YNb3O6 (space group P63/mcm), paired Y-on-Nb and Nb-on-Y antisites, charge: 0 | ML-r²SCAN | energy to exchange two nearby atoms 5.85 eV
Ba6Ga3O (001) (space group P21) | ML-r²SCAN | surface energy 0.40 J/m2
LuBi12Sc11O48 (space group C2) | ML-r²SCAN | hole mass 5.8 m_e
a-Y27.2B12.8O60 | ML-r²SCAN+rVV10 (remark: a learned potential made the glass) | Young's modulus 102 GPa